Properties predicted by machine learning for materials that may not exist

Q: What does ML-r2SCAN+rVV10 give for CdSnSe (P3m1, #156) (remark: without LO-TO splitting)?
A: The maximum zone-center phonon frequency (no LO-TO splitting) is 150 cm-1.

Task: estimate the ML-DFT (r2SCAN) result for Ca3ScIn4 (P4/mmm, #123).
Answer: plasma frequency ω_p 4.69 eV